Estimates, from a fitted model

% germanium(II) oxide: ML-estimated bulk modulus K = 30.9 GPa
The room-temperature ML-estimated bulk modulus K of Cr4CeBaSi2O11 is 264 GPa.
Short answer: ML-estimated bulk modulus of nickel(II) hydride is 127 GPa.